SrSnO3 (strontium tin oxide) (I4/mcm, #140), (112) surface
functional: ML-r²SCAN
E_surf: 1.45 J/m²

Hf4AuSb (hafnium gold antimonide) (C2/m, #12), interstitial Au diffusion, path: the easiest
functional: ML-r2SCAN on a learned potential's paths
migration energy: 0.57 eV

double-layer Ag2BrCl(H2O)
functional: ML-r2SCAN+rVV10
remark: this method failed a lab check
work of separation: 0.497 J/m²

Ir (Fm-3m, #225), dilute-limit Cu incorporation
functional: ML-r²SCAN
heat of solution ΔH_sol from the pure element: 0.48 eV

29.5TiO2·28.4ZrO2·28.4SiO2·13.6Al2O3 glass
functional: ML-r2SCAN with HSE06's shift
remark: a learned potential made the glass; this method failed a lab check
estimated Tauc optical gap: 4.46 eV

MgInPSe (R3m)
functional: ML-HSE06
estimated E_gap: 2.00 eV

BaSc2As4Pd18 (F-43m, #216), (110) surface
functional: ML-r2SCAN+rVV10
vacuum work function: 4.23 eV

Ag2HF (R-3m, #166)
functional: ML-r²SCAN
m_h*: 0.99 m0

Sc-Mn-Pt compound Sc4MnPt5 (P4/mmm, #123)
functional: ML-r²SCAN
incompressibility: 150 GPa

Mo-Ni compound MoNi3 (P6_3/mmc, #194), vacancy-mediated Ni self-diffusion, path: the easiest
functional: ML-r2SCAN on a learned potential's paths
migration energy: 1.44 eV

Ba(PF6)2 (P-1, #2), (-111) surface, from the bulk band edges
functional: ML-HSE06
IP: 11.16 eV

Bi2Sn2Te5 (bismuth tin telluride) (P-3m1, #164)
functional: ML-r2SCAN+D4
incompressibility: 31.4 GPa

GaAs(110) with a MoPt2Si3 overlayer
functional: ML-r2SCAN with HSE06 band edges
remark: this method failed a lab check
E_c − E_F at the interface: 0.73 eV

Ag-Mg-Zn-Ga compound Ag2MgZn4Ga3 (P6_3, #173)
functional: ML-r²SCAN
estimated E_gap: 0.00 eV

Cs2SnS3 (cesium tin sulfide) (C2/m, #12)
functional: ML-r2SCAN+rVV10
remark: without LO-TO splitting
top zone-centre optical mode: 386 cm^-1

Ir-Cu compound Ir3Cu (Pm-3m, #221)
functional: ML-r²SCAN
formation enthalpy: 0.11 eV atom⁻¹

Cs4ReH6Pt (P6, #168)
functional: ML-r2SCAN+rVV10
formation enthalpy: -0.25 eV atom⁻¹

Rb6Hf2O7 (rubidium hafnium oxide) (P2_1/c, #14), (101) surface
functional: ML-r²SCAN
IP: 3.38 eV

Ti-Zn compound TiZn3 (P6_3/mmc, #194)
functional: ML-r²SCAN
incompressibility: 110 GPa

glassy K61Ge20As19
functional: ML-r²SCAN
remark: a learned potential made the glass
static k value: 13.9

NbAl2Cu6Au3 (Pm), (010) surface
functional: ML-RPBE
*OH adsorption energy ΔE from RPBE: -0.79 eV

SrTeSe2 (Pm, #6), Ho incorporated on the Se sublattice (Ho_Se), growth conditions most conducive to defect formation
functional: ML-r2SCAN+rVV10 with HSE06 band edges
remark: further charges may be stable
formation energy for E_F in the middle of the band gap: 2.97 eV

EuCoGe3 (europium cobalt germanide) (I4mm, #107), (001) surface
functional: ML-r²SCAN
vacuum work function: 3.77 eV

glassy Co77Zr23
functional: ML-r²SCAN
remark: a learned potential made the glass; the modulus is about 15% above a fully relaxed glass's
modulus of elasticity in tension: 132 GPa